Estimates from a network trained on simulations for real and hypothetical materials.

[ML-DFT-r2SCAN] SnCaGe [P3m1]: K0 = 45.4 GPa
[ML-r2SCAN+rVV10] antimony oxybromide [C2/m]: K0 = 25.6 GPa
[ML-DFT-r2SCAN] Fe2AcH6 [P6/mmm]: K0 = 91 GPa
[ML-r2SCAN+rVV10] AlCuRb2P2 [P-4m2]: K0 = 34.7 GPa
[ML-DFT-r2SCAN] TiCa2TeO6 [Cmm2]: K0 = 87 GPa
[ML-DFT-r2SCAN] Rh5Ni8Fe5Ga36 [I4/mmm]: K0 = 120 GPa
[ML-DFT-r2SCAN] AuRh2La2Ge3 [Amm2]: K0 = 114 GPa
[ML-DFT-r2SCAN] Al5Ni2Y [P-3]: K0 = 108 GPa
[ML-r2SCAN+rVV10] InAsS [Pnma]: K0 = 28.2 GPa
[ML-DFT-r2SCAN] Nb4KO5F [P4/mmm]: K0 = 176 GPa
[ML-DFT-r2SCAN] Ta5Lu3Li3Si3Ge [Pm]: K0 = 115 GPa
[ML-DFT-r2SCAN] W6Sc3Y3C2O28 [P-1]: K0 = 117 GPa
[ML-r2SCAN+U] W3Zn2O8 [P63mc]: K0 = 193 GPa
[ML-DFT-r2SCAN] PtZn2YGe [I4mm]: K0 = 112 GPa
[ML-DFT-r2SCAN] Ag2MgS2 [P-3m1]: K0 = 74 GPa
[ML-r2SCAN+rVV10] SrCaC2O6 [P21/m]: K0 = 78 GPa